Estimated by a model fitted to DFT

* Ta4AlC3(0001) covered by YIr2(110): estimated r²SCAN+rVV10 ideal work of separation 5 J/m2
* manganese titanate (0001) covered by Cu3Al(100): estimated r²SCAN+rVV10 (remark: this method failed a lab check: work of separation) ideal work of separation 1.2 J/m2
* Mo3B2(100) covered by LaZn5(11-21): estimated r²SCAN+rVV10 ideal work of separation 3.5 J/m2
* Pnma ZrGe(110) on F-43m ZnSe(110): estimated r²SCAN+rVV10 (remark: this method failed a lab check: work of separation) ideal work of separation 1.1 J/m2
* lead telluride (100) covered by tantalum monoboride (010): estimated r²SCAN+rVV10 (remark: this method failed a lab check: work of separation) ideal work of separation 2.4 J/m2
* silicon(110) covered by dicesium trisulfide (010): estimated r²SCAN+rVV10 ideal work of separation 0.5 J/m2
* KPrTe2(0001) covered by aluminum fluoride (0001): estimated r²SCAN+rVV10 ideal work of separation 0.6 J/m2
* rubidium azide (001) covered by hafnium silicate (100): estimated r²SCAN+rVV10 ideal work of separation 1.1 J/m2
* disilicon dinitride oxide (010) covered by RbLaSe2(10-14): estimated r²SCAN+rVV10 ideal work of separation 1.8 J/m2
* rhodium silicide (111) covered by molybdenum monocarbide (11-20): estimated r²SCAN+rVV10 ideal work of separation 4.2 J/m2
* Pbcn CaNb2O6(100) on P3121 Se(10-10): estimated r²SCAN+rVV10 ideal work of separation 0.6 J/m2
* sodium(100) covered by LaPd3(100): estimated r²SCAN+rVV10 ideal work of separation 1.8 J/m2
* silver(111) on YB-terminated yttrium diboride (11−21): estimated r²SCAN+rVV10 (remark: this method has passed no lab check, and failed one on pairs that react) ideal work of separation 1.8 J/m2
* P63/mmc Ti(0001) on Im-3m V(100): estimated r²SCAN+rVV10 ideal work of separation 4.3 J/m2
* cadmium(0001) covered by CaTi2O4(010): estimated r²SCAN+rVV10 ideal work of separation 1.3 J/m2
* Cu6Sn5(001) covered by nickel disilicide (110): estimated r²SCAN+rVV10 ideal work of separation 1.8 J/m2
* Zr3Te(101) covered by platinum digermanide (110): estimated r²SCAN+rVV10 ideal work of separation 2.6 J/m2
* Fm-3m Pt(111) on R-3m Sr3P2O8(0001): estimated r²SCAN+rVV10 (remark: this method failed a lab check: work of separation) ideal work of separation 0.7 J/m2
* HoTl(111) covered by ScPt(110): estimated r²SCAN+rVV10 ideal work of separation 2.3 J/m2
* strontium nitride iodide (10-14) covered by lithium telluride (111): estimated r²SCAN+rVV10 ideal work of separation 0.7 J/m2
* magnesium(0001) covered by hafnium disilicide (010): estimated r²SCAN+rVV10 ideal work of separation 2 J/m2
* Fm-3m Cu(100) on F-43m ZnS(111)B: estimated r²SCAN+rVV10 (remark: this method failed a lab check: work of separation) ideal work of separation 1.4 J/m2
* calcium fluoride (111) covered by dimolybdenum nitride (100): estimated r²SCAN+rVV10 (remark: this method failed a lab check: work of separation) ideal work of separation 0.5 J/m2
* bismuth telluride (0001) covered by yttrium oxyfluoride (0001): estimated r²SCAN+rVV10 ideal work of separation 0.2 J/m2